These calculated values have been blurred a little, so none is exact

{"compound": "HfO2", "space_group": "Pca21", "system": "Zr replacing a Hf atom paired with Zr in place of one Hf atom", "method": "approximate HSE06", "pair binding energy for a Fermi level at the conduction band's bottom [eV]": -0.59}